Rough figures, taken from calculations and perturbed at random

Within approximate HSE06 hybrid DFT, a silicon-on-arsenic substitution neighboring a magnesium-on-gallium substitution in GaAs is found to have a binding energy (positive if they attract) (Mg_Ga(-1) + Si_As(-1) → Mg_Ga–Si_As(-2)) of -0.7 eV.
The fluorine interstitial neighboring a lanthanum-on-hafnium substitution in m-HfO2 was studied in approximate HSE06 hybrid DFT (remark: the host may rearrange around La_Hf–F_i(+1); a lower state of La_Hf–F_i(+1) may be missing; F_i(+1) can rearrange into a lower defect; F_i can rearrange into a lower defect), where its binding energy (positive if they attract) (La_Hf(0) + F_i(+1) → La_Hf–F_i(+1)) equals 2.08 eV.
Within approximate HSE06 hybrid DFT, interstitial carbon neighboring a phosphorus-on-carbon substitution in 4H-SiC (remark: P_C–C_i(0) is lower with its parts further apart) is found to have a binding energy (positive if they attract) (between neutral defects) of 1.5 eV.
The hydrogen interstitial neighboring a carbon-on-oxygen substitution in baddeleyite (ZrO2) was studied in approximate HSE06 hybrid DFT, where its binding energy (positive if they attract) (C_O(-2) + H_i(-1) → C_O–H_i(-3)) equals -0.63 eV.